Estimates for ideal, clean interfaces

1. film of 1T'-MoTe₂(001) on Ni(110): ML-estimated r²SCAN+rVV10 interface separation energy 1.76 J m-2
2. Fm-3m LaSe(100) on Im-3m Na(100): ML-estimated r²SCAN+rVV10 interface separation energy 0.48 J m-2
3. film of WSi₂(101) on SiTe₂(0001): ML-estimated r²SCAN+rVV10 interface separation energy 1.16 J m-2
4. I4/mmm In(110) on Pm-3m HoTl(100): ML-estimated r²SCAN+rVV10 interface separation energy 2.1 J m-2
5. film of Ti₂O₃(0001) on NdTe(100): ML-estimated r²SCAN+rVV10 interface separation energy 1.58 J m-2
6. film of Pt(110) on NbIr(101): ML-estimated r²SCAN+rVV10 interface separation energy 4.83 J m-2
7. film of Co₂FeAl(100) on TiH₂(101): ML-estimated r²SCAN+rVV10 interface separation energy 3.74 J m-2
8. film of TlInTe₂(110) on SrHBr(001): ML-estimated r²SCAN+rVV10 interface separation energy 0.26 J m-2